Estimated by a model fitted to DFT

[ML-predicted r2SCAN+rVV10] C2/m Hf2Te(100)/Pnma TiB(001): interfacial work of separation = 2.4 J/m²
[ML-predicted r2SCAN+rVV10] Pm-3m BaSnO3(100)/Cmcm DyCl3(001): interfacial work of separation = 0.26 J/m²
[ML-predicted r2SCAN+rVV10] Pnma PdSi(011) on Cmc21 Mg2PN3(100) (remark: this method failed a lab check: work of separation): interfacial work of separation = 1.64 J/m²
[ML-predicted r2SCAN+rVV10] F-43m GaN(110)/Pa-3 RuTe2(100): interfacial work of separation = 0.79 J/m²
[ML-predicted r2SCAN+rVV10] Fd-3m HfW2(110)/Pm-3m Ba3SnO(100): interfacial work of separation = 2.25 J/m²
[ML-predicted r2SCAN+rVV10] P-3m1 SiTe2(10-10)/Fm-3m NbN(100): interfacial work of separation = 1.14 J/m²
[ML-predicted r2SCAN+rVV10] F-43m CdSe(110)/Pnma Ca2Si(100): interfacial work of separation = 1.22 J/m²
[ML-predicted r2SCAN+rVV10] Ni(001) on a La2SiO5(−101) substrate (remark: this method failed a lab check: a work of adhesion's change between two substrates): interfacial work of separation = 1.46 J/m²